Approximate values: calculated results with some random noise added.

For the segregation energy ΔE_seg vs. bulk for the P-for-Si substitution at plane 4, site 1 (4-fold coordinated by Si) in a-Ti₀.₃₃Si₀.₆₇-on-Si contact sample 3, the approximate HSE06+SOC value is about -0.79 eV.
The approximate DFT (r2SCAN) functional places the Gibbs energy of GB segregation for I solute in Co at 750 K at -1.6 eV.
This section concerns the 2D heterostructure WSTe/PtS₂ (remark: unreliable, as it has next to no gap; this method failed a lab check: barrier for holes), whose VBM of PtS₂ relative to WSTe in approximate r2SCAN+rVV10 with HSE06 band edges is -1.88 eV.
In approximate HSE06+SOC, the VBM of GaSb relative to In₀.₀₆₂₅Al₀.₀₆₂₅Ga₀.₈₇₅Sb associated with GaSb/In0.0625Al0.0625Ga0.875Sb on InAs(110) is 0.20 eV.
For a system consisting of diffusion of interstitial phosphorus in wurtzite AlN (P6₃mc, No. 186, singly negative), the approximate hybrid DFT (HSE06) energy barrier for three-dimensional migration is about 0.88 eV.
This section concerns Cd in place of Al or Ga at the interface of Al0.25Ga0.75As on GaAs(001) (1.56×10¹⁴ per cm²), whose E_seg (relative to bulk GaAs) in approximate hybrid DFT (HSE06) is about 0.04 eV.
Note on a (101̄1) Ru GB with S solute occupying the substitutional site with more free volume: per-defect segregation energy with approximate LDA (Quantum ESPRESSO, on a learned potential's structure, mesh ang: 32) is about -0.8 eV.
If approximate r2SCAN with HSE06 band edges is used for Si (111) with a Ta₂Si overlayer, with segregated Pt (remark: this method failed its lab check), the resulting n-type SBH is about 0.63 eV.
System: Im-3m Fe(110) on P-3m1 Ni2In3(01-11); functional: approximate r2SCAN+rVV10; work of separation (WoS): 2.28 J/m².
The table lists the approximate dielectric-dependent hybrid+SOC CBM of SrZrO₃ relative to BaZrO₃ for BaZrO3/SrZrO3 on BaZrO3(001) (remark: this method failed a lab check: barrier for electrons) as about 0.3 eV.
In approximate r2SCAN+rVV10 with HSE06 band edges, the CBM of BaTiO₃ relative to Mg₂GeO₄ associated with Amm2 BaTiO3(010) on Fd-3m Mg2GeO4(110) is -1.6 eV.
Result for Si-site aluminum within amorphous Ti₀.₅₀(Si,Ge)0.50 contacting Si₀.₅Ge₀.₅ (site 11 of wide sample 3, neighbouring atoms: 7 Ti, 3 Si), approximate HSE06 (Ansatz, unrelaxed) level, change in electron barrier height (ΔΦ_B,n): about -0.16 eV.
